Machine-learning estimates, not calculations

* NbIr3(111) (Pm-3m) grown on Na2O(110) (Fm-3m): estimated r²SCAN+rVV10 (remark: this method failed a lab check: work of separation) work of separation 1.56 J/m²
* Ta5B6(010) (Cmmm) grown on YVO4(110) (I4_1/amd): estimated r²SCAN+rVV10 (remark: this method failed a lab check: work of separation) work of separation 1.41 J/m²
* Hf(0001) coating on NbSi2(11−21) (C40 type): estimated r²SCAN+rVV10 (remark: this method has passed no lab check, and failed one on pairs that react) work of separation 4.16 J/m²
* PtGe(001) (Pnma) grown on Pr2O3(100) (Ia-3): estimated r²SCAN+rVV10 (remark: this method failed a lab check: work of separation) work of separation 1.27 J/m²
* CrB(111) (Cmcm) grown on CeO2(111) (Fm-3m): estimated r²SCAN+rVV10 (remark: this method failed a lab check: work of separation) work of separation 1.87 J/m²
* Ga2Te5(100) (I4/m) grown on CdS(10-10) (P6_3mc): estimated r²SCAN+rVV10 work of separation 0.36 J/m²
* C2/m ZnV2O6(001) on Fm-3m ZrO2(111): estimated r²SCAN+rVV10 work of separation 1.22 J/m²
* SmRh(110) (Pm-3m) grown on Na2Te(111) (Fm-3m): estimated r²SCAN+rVV10 (remark: this method failed a lab check: work of separation) work of separation 0.7 J/m²
* Li(110) coating on Li-terminated LiAlO2(101) (γ-LiAlO2 type): estimated r²SCAN+rVV10 (remark: this method failed a lab check: a work of adhesion's change between two substrates) work of separation 0.86 J/m²
* PdCu3(111) (Pm-3m) grown on Ti2AlN(0001) (P6_3/mmc): estimated r²SCAN+rVV10 work of separation 4.53 J/m²
* Pd13Te3(100) (Fd-3m) grown on ScPtSb(100) (F-43m): estimated r²SCAN+rVV10 (remark: this method failed a lab check: work of separation) work of separation 2.65 J/m²
* I4/mmm Ba2PbO4(001) on P42/mnm TiO2(100): estimated r²SCAN+rVV10 work of separation 0.46 J/m²